Machine-learning estimates, not calculations

## trigonal HfSe2(0001) covered by tetragonal NbAs(101)
ML-r2SCAN+rVV10 results
remark: this method failed a lab check: work of separation
work of separation: 0.5 J/m²

## L12-ordered CuAu3(100) covered by cubic YMg(100)
ML-r2SCAN+rVV10 results
work of separation: 3.6 J/m²

## tetragonal Ba2CaWO6(110) covered by cubic ErSb(100)
ML-r2SCAN+rVV10 results
remark: this method failed a lab check: work of separation
work of separation: 1.3 J/m²

## B-terminated Mo2B(001)/Pt(111) interface
ML-r2SCAN+rVV10 results
remark: this method has passed no lab check, and failed one on pairs that react
work of separation: 4.7 J/m²

## orthorhombic ScSi(111) covered by body-centered cubic Ta(110)
ML-r2SCAN+rVV10 results
work of separation: 3.6 J/m²

## rhombohedral AlF3(10-11) covered by tetragonal Ni2B(101)
ML-r2SCAN+rVV10 results
remark: this method failed a lab check: work of separation
work of separation: 0.6 J/m²

## P63/mmc Re(10-10) on Pmn21 Cu3AsS4(010)
ML-r2SCAN+rVV10 results
remark: this method failed a lab check: work of separation
work of separation: 3.3 J/m²

## cubic BaTe(100) covered by trigonal CdAs2O6(10-12)
ML-r2SCAN+rVV10 results
work of separation: 1.2 J/m²

## orthorhombic La2TiO5(100) covered by face-centered cubic Al(110)
ML-r2SCAN+rVV10 results
remark: this method failed a lab check: work of separation
work of separation: 1.6 J/m²

## tetragonal Li2CN2(101) covered by SiO2(100) (P4_12_12)
ML-r2SCAN+rVV10 results
work of separation: 1.4 J/m²

## inverse perovskite Ti3AlN(100) covered by H-phase Ti2AlN(0001)
ML-r2SCAN+rVV10 results
work of separation: 3.8 J/m²

## P63/mmc V2GaC(10-10) on I-42d CdSiAs2(101)
ML-r2SCAN+rVV10 results
remark: this method failed a lab check: work of separation
work of separation: 1.3 J/m²

## emplectite BiCuS2(100) covered by InSe(0001) (P-6m2)
ML-r2SCAN+rVV10 results
work of separation: 0.3 J/m²

## tetragonal Hf2Si(001) covered by body-centered cubic W(100)
ML-r2SCAN+rVV10 results
work of separation: 6 J/m²

## chalcopyrite CuBS2(101) covered by cubic LaTe(100)
ML-r2SCAN+rVV10 results
remark: this method failed a lab check: work of separation
work of separation: 1.3 J/m²

## Pm-3m NbIr3(111) on Pm-3m BaMoO3(111)
ML-r2SCAN+rVV10 results
work of separation: 4.2 J/m²

## β-Co(110) covered by tetragonal WSi2(001)
ML-r2SCAN+rVV10 results
work of separation: 4.2 J/m²

## orthorhombic inverse perovskite Sr3SiO(010) covered by CrB-type TaB(010)
ML-r2SCAN+rVV10 results
remark: this method failed a lab check: work of separation
work of separation: 2 J/m²

## cubic Mo3Ge(110) covered by cubic Ta3Al2C(110)
ML-r2SCAN+rVV10 results
work of separation: 5.4 J/m²

## cubic SnTe(111) covered by tetragonal Zr2Ni(110)
ML-r2SCAN+rVV10 results
remark: this method failed a lab check: work of separation
work of separation: 2.6 J/m²

## rhombohedral BaNiF6(11-20) covered by tetragonal CuGaS2(101)
ML-r2SCAN+rVV10 results
work of separation: 0.7 J/m²

## P63/mmc Ti2GaN(0001) on Pm-3m VIr3(110)
ML-r2SCAN+rVV10 results
work of separation: 6.2 J/m²

## tetragonal LaCuOS(001) covered by monoclinic MoO2(010)
ML-r2SCAN+rVV10 results
remark: this method failed a lab check: work of separation
work of separation: 0.9 J/m²

## I4/mmm ZrH2(101) on Cmcm TiSi2(001)
ML-r2SCAN+rVV10 results
work of separation: 2.5 J/m²